{"formula": "ZrIr2 on CdSe(0001)", "xc": "ML-r²SCAN", "specific interface energy γ_i [J/m2]": 0.51}
{"formula": "LaPt5 on BeTe(001)", "xc": "ML-r²SCAN", "specific interface energy γ_i [J/m2]": 0.28}
{"formula": "IrO2 on a CdS(0001) substrate", "xc": "ML-r²SCAN", "specific interface energy γ_i [J/m2]": 0.09}
{"formula": "ZrTe3 on a diamond(001) substrate", "xc": "ML-r²SCAN", "specific interface energy γ_i [J/m2]": 4.09}